| Crystal | Space group | Functional | Result |
|---|---|---|---|
| PtCoSc2 | Fm-3m | ML-r2SCAN meta-GGA | intraband plasma frequency 4.41 eV |
| Pd6Ga7Al2Ta4Mg | P4/mmm | ML-r2SCAN meta-GGA | intraband plasma frequency 3.85 eV |
| Bi6Hg5SbN3 | R-3m | ML-r2SCAN+rVV10 | intraband plasma frequency 3.58 eV |
| HgCu6Be2Ge3Se12 | Pmm2 | ML-r2SCAN+rVV10 | intraband plasma frequency 0.70 eV |
| Ni2Fe3 | P4/mbm | ML-r2SCAN+rVV10, from the Fermi surface | directionally averaged Drude plasma energy 6.21 eV |
| La4BiSbAs2 | P2/m | ML-r2SCAN+rVV10 | intraband plasma frequency 1.00 eV |
| AuPt10Pd3Hf2 | Fmmm | ML-r2SCAN meta-GGA | intraband plasma frequency 3.97 eV |
| Au2Ga2ScMg7 | P312 | ML-r2SCAN meta-GGA | intraband plasma frequency 4.18 eV |
| Sn3Na10 | P63/m | ML-r2SCAN meta-GGA | intraband plasma frequency 1.14 eV |
| Au4PdCu5Al33Ba3 | P-4m2 | ML-r2SCAN meta-GGA | intraband plasma frequency 4.07 eV |
| RhZrFe | P4/nmm | ML-r2SCAN meta-GGA | intraband plasma frequency 3.81 eV |
| Sn2CoTm | Cmcm | ML-r2SCAN meta-GGA | intraband plasma frequency 3.25 eV |
| BaMn3Sb2Mo3P6 | Pnma | ML-r2SCAN meta-GGA | intraband plasma frequency 1.54 eV |
| SnTiAgS4 | Imma | ML-r2SCAN meta-GGA | intraband plasma frequency 1.76 eV |
| AlZn2Sr | P63/mmc | ML-r2SCAN meta-GGA | intraband plasma frequency 4.85 eV |
| Mo4Nb | C2/m | ML-r2SCAN meta-GGA | intraband plasma frequency 7.56 eV |
| MgY4O6 | Cmcm | ML-r2SCAN meta-GGA | intraband plasma frequency 2.60 eV |
| TiGeAlPd | F-43m | ML-r2SCAN meta-GGA | intraband plasma frequency 3.91 eV |
| ScAg2In2 | Pmmn | ML-r2SCAN meta-GGA | intraband plasma frequency 4.14 eV |
| La2Mg4PdSn3 | P-4m2 | ML-r2SCAN meta-GGA | intraband plasma frequency 2.64 eV |
| AuNbTeSe | Cmc21 | ML-r2SCAN+rVV10 | intraband plasma frequency 0.81 eV |
| Rh3Ba12N4 | P4/mmm | ML-r2SCAN+rVV10 | intraband plasma frequency 1.77 eV |
| Rh2Ti2Ru | Amm2 | ML-r2SCAN meta-GGA | intraband plasma frequency 3.29 eV |
| Fe4Ga5Al5 | Cmmm | ML-r2SCAN meta-GGA | intraband plasma frequency 2.17 eV |
| In2NiCa2 | C2/m | ML-r2SCAN meta-GGA | intraband plasma frequency 3.73 eV |
| CoZn3ZrMg | Pmmn | ML-r2SCAN meta-GGA | intraband plasma frequency 2.76 eV |
| SrMg9Al2B6W9 | R-3m | ML-r2SCAN meta-GGA | intraband plasma frequency 2.97 eV |
| Pb3TlTe4 | Pm-3m | ML-r2SCAN meta-GGA | intraband plasma frequency 3.36 eV |
| Fe2IrSi2 | Pnnm | ML-r2SCAN meta-GGA | intraband plasma frequency 2.61 eV |
| AuRhFe2 | I4/mmm | ML-r2SCAN meta-GGA | intraband plasma frequency 6.12 eV |
| TcCu2Ra2O8 | Pmm2 | ML-r2SCAN meta-GGA | intraband plasma frequency 1.06 eV |
| In3BiBa4O12 | R3m | ML-r2SCAN meta-GGA | intraband plasma frequency 1.14 eV |